{"formula": "ZrSiTe/monolayer ZrNCl", "xc": "ML-r²SCAN+rVV10", "unrelaxed W_sep [J/m2]": 0.2}
{"formula": "Td-MoTe2/monolayer MoSi2N4", "xc": "ML-r²SCAN+rVV10", "unrelaxed W_sep [J/m2]": 0.3}
{"formula": "HfTe2/monolayer ZrSe2", "xc": "ML-r²SCAN+rVV10", "unrelaxed W_sep [J/m2]": 0.2}
{"formula": "monolayer PdSe2 on TiN(110)", "xc": "ML-r²SCAN+rVV10", "unrelaxed W_sep [J/m2]": 2.7}